Task: estimate the ML-r2SCAN result for Na3Sn5TaO14 in P321, #150.
Answer: G-modulus 38.5 GPa

Task: estimate the ML model of the study of a defect (r2SCAN, against HSE06's band edges, with one trapped carrier's self-interaction removed) result for Na on Ca's site in CaO in P63mc (remark: further charges may be stable).
Answer: defect formation energy E_f (E_F at midgap, most favorable chemical potentials) -0.24 eV

Task: estimate the ML-r2SCAN+rVV10 result for a neutral Ag vacancy in Cs2AgTaTe4 in Fddd (Ag-rich).
Answer: formation enthalpy 1.22 eV

Q: What does ML-r2SCAN give for the (100) surface plane of TaW7 in Im-3m, #229?
A: The electron work function is 3.92 eV.

Task: estimate the ML-HSE06 result for an O-site vacancy in KPb5LuO12 in C2/m, #12 (remark: further charges may be stable).
Answer: trap level E_t − E_v (+/0) 1.84 eV

Q: What does ML-HSE06 + SOC give for the ZnMgS (Zn fraction 0.0625)/Sn heterojunction, coherently strained to (110)-oriented Ge (remark: this method failed a lab check)?
A: The hole barrier from Zn0.0625Mg0.9375S into Sn is -2.49 eV.

Task: estimate the ML-r2SCAN+rVV10 result for melt-quenched amorphous Si6Te94 (remark: a learned potential made the glass).
Answer: ΔE_f 0.12 eV atom⁻¹

Q: What does ML-r2SCAN give for a dilute Si solute in Sn in Fm-3m?
A: The enthalpy of dissolution of the solute from its elemental form is 1.03 eV.

Task: estimate the ML-r2SCAN result for LiGa4GeO8 in F-43m.
Answer: ΔH_f -1.89 eV atom⁻¹

Q: What does ML-r2SCAN give for Ba2BiAlTe3Se2 in Cmc21?
A: The bulk elastic modulus is 31.2 GPa.

Q: What does ML-r2SCAN+U give for InCrMoO6 in P42nm, #102 (T = 300 K)?
A: The lattice thermal conductivity without isotope scattering is 9.7 W/(m·K).

Task: estimate the ML-r2SCAN result for a dilute Pt solute in Pd in Fm-3m.
Answer: enthalpy of dissolution of the solute from its elemental form -0.10 eV

Task: estimate the ML-RPBE result for the (121) surface of Mn5PdPt4 in P4/m.
Answer: DFT-RPBE adsorption energy E_ads of H -0.41 eV

Q: What does ML-r2SCAN give for AuAlWO6 in Pmma, #51?
A: The bulk elastic modulus is 138 GPa.

Task: estimate the ML-r2SCAN result for the (1-10) surface plane of PbCdBr4 in P1, #1.
Answer: VBM depth below vacuum 6.98 eV

Q: What does ML-r2SCAN+rVV10 give for the VSi-terminated V3Si(001)–CoAl(110) interface (remark: this method failed a lab check)?
A: The work of separation (WoS) is 4.11 J m⁻².